Surrogate-model predictions (not first-principles results):

(001) BaGe2S3 surface (P21/m)
functional: ML-r2SCAN+rVV10
ionization potential (IP): 4.66 eV

(010) Li2SrGeTe4 surface (I222)
functional: ML-DFT (r2SCAN)
ionization potential (IP): 5.55 eV

CuMg2GaS4 (I-4), (112) surface
functional: ML-r2SCAN+rVV10
ionization potential (IP): 5.31 eV

MgBeSiS4 (I-4), (100) surface
functional: ML-r2SCAN+rVV10
ionization potential (IP): 6.67 eV